At the ML-HSE06 level, Ga_Ge in ZnGeP2 (No. 122) (remark: further charges may be stable) shows a transition level above valence band (0/-1) of 0.04 eV.
At the ML-HSE06 level, S vacancy in FeMoS4 (Amm2) (remark: further charges may be stable) shows a transition level above valence band (0/-1) of 0.83 eV.